Formula	Theory	Remark	n-type barrier height [eV]
TaPd$_{3}$/Si(111) Schottky contact	ML-r2SCAN with HSE06 band edges	this method failed a lab check	0.61
YTe/c-BN(110) Schottky contact	ML-r2SCAN with HSE06 band edges	this method failed a lab check	2.06
WNi$_{4}$/GaN(0001) Schottky contact	ML-r2SCAN with HSE06 band edges	this method failed a lab check	1.06
VCoSi on AlP(110)	ML-r2SCAN with HSE06 band edges	this method failed a lab check	0.71
YGa$_{6}$/AlN(0001) Schottky contact	ML-r2SCAN with HSE06 band edges	this method failed a lab check	2.20
Rh/AlGaN$_{2}$(0001) Schottky contact	ML-r2SCAN with HSE06 band edges	this method failed a lab check	2.60
TiN/6H-SiC(0001) Schottky contact	ML-r2SCAN with HSE06 band edges	this method failed a lab check	1.35
Ti3AlC2 on GaAs(001)	ML-r2SCAN with HSE06 band edges	this method failed a lab check	0.40
RhO$_{2}$/AlGaSb$_{2}$(001) Schottky contact	ML-r2SCAN with HSE06 band edges	this method failed a lab check	0.90
Ru$_{2}$B$_{3}$/4H-SiC(0001) Schottky contact	ML-r2SCAN with HSE06 band edges	this method failed a lab check	1.36
Pt$_{5}$Ga$_{3}$/β-Ga$_{2}$O$_{3}$(001) Schottky contact	ML-r2SCAN with HSE06 band edges	this method failed a lab check	1.02
LaCu2 on Ga2AsSb(110)	ML-r2SCAN with HSE06 band edges	this method failed a lab check	0.05